Formula & Method & Remark & Result \\
\hline
interface of In$_{0.75}$Al$_{0.25}$As with InP, coherently strained to (001)-oriented AlAs & ML-HSE06+SOC & this method failed a lab check & barrier height for electrons going from In$_{0.75}$Al$_{0.25}$As to InP 0.09 eV \\
interface of In$_{0.4375}$Ga$_{0.5625}$As$_{0.625}$P$_{0.375}$ with AlAs$_{0.0625}$P$_{0.9375}$, coherently strained to (001)-oriented GaAs & ML-HSE06+SOC & this method failed a lab check & barrier height for electrons going from In$_{0.4375}$Ga$_{0.5625}$As$_{0.625}$P$_{0.375}$ to AlAs$_{0.0625}$P$_{0.9375}$ -0.16 eV \\
interface of CdS$_{0.1875}$Se$_{0.8125}$ with In$_{0.0625}$Al$_{0.0625}$Ga$_{0.875}$As, coherently strained to (001)-oriented InP & ML-HSE06+SOC & this method failed a lab check & barrier height for electrons going from CdS$_{0.1875}$Se$_{0.8125}$ to In$_{0.0625}$Al$_{0.0625}$Ga$_{0.875}$As 0.27 eV \\
interface of In$_{0.4375}$Ga$_{0.5625}$As with In$_{0.875}$Al$_{0.125}$As$_{0.3125}$P$_{0.6875}$, coherently strained to (110)-oriented InAs & ML-HSE06+SOC & this method failed a lab check & barrier height for electrons going from In$_{0.4375}$Ga$_{0.5625}$As to In$_{0.875}$Al$_{0.125}$As$_{0.3125}$P$_{0.6875}$ 0.40 eV \\